Predictions of a model fitted to DFT for possibly hypothetical materials (not calculations)

When Ca2La (space group P6/mmm, no. 191) is calculated with ML-r2SCAN meta-GGA, the shear modulus is 12.1 GPa.

We ran ML-GGA-PBEsol on Pd8MoSc8C4 (space group Cmc21, no. 36) and found that its shear modulus is 53 GPa.

We ran ML-GGA-PBEsol on O3Sb (space group Pm-3m, no. 221) and found that its shear modulus is 72 GPa.

When Al5IrLa (space group P4/mmm, no. 123) is calculated with ML-r2SCAN meta-GGA, the shear modulus is 71 GPa.